{"formula": "monoclinic NbTa4B2C3", "sg": "C2/m", "xc": "ML-r2SCAN", "phonon-limited resistivity at 300 K [μΩ cm]": 24}
{"formula": "Ca3Au8Ag", "sg": "R3m", "xc": "ML-r2SCAN", "predicted band gap [eV]": 0.0}
{"formula": "Ge2TeS", "sg": "P21/m", "xc": "ML-r2SCAN+rVV10", "shear modulus [GPa]": 19}
{"formula": "Pt in Ir at 750 K", "xc": "ML-r2SCAN", "free energy of segregation to grain boundaries [eV]": -0.3}